IrTe2 contact on 6H-SiC(000-1)
functional: ML-r2SCAN with HSE06 band edges
remark: this method failed a lab check
electron Schottky barrier: 1.4 eV

Rb3Sc3US8 [R-3m]
functional: ML-r2SCAN+rVV10
conduction-band effective mass: 4 m_0

TaNiP2 [Pnma]
functional: ML-r2SCAN
Drude plasma frequency calculated with r2SCAN: 2.9 eV

trigonal BaMg2Bi2(0001) on an orthorhombic GeS(100) substrate
functional: ML-r2SCAN+rVV10 with HSE06 band edges
valence band offset Ev(BaMg2Bi2) − Ev(GeS): 1.2 eV

Ca2InTaO6 [P2_1/c], (001) facet
functional: ML-r2SCAN
surface formation energy: 1.3 J/m²

orthorhombic calcium fluoride, (100) facet, from the bulk band edges
functional: ML-HSE06
E_vac − E_VBM: 9.9 eV

ErAu2 contact on O-terminated diamond(110)
functional: ML-r2SCAN with HSE06 band edges
remark: this method failed a lab check; 4f levels left out
electron Schottky barrier: 3.6 eV

Cs4Rb3Ag2AsCl12 [Fmm2], V_Cl, in the growth limit that most favours this defect
functional: ML-r2SCAN+rVV10 with HSE06 band edges
remark: further charges may be stable
defect formation energy E^f for a mid-gap Fermi level: 1.3 eV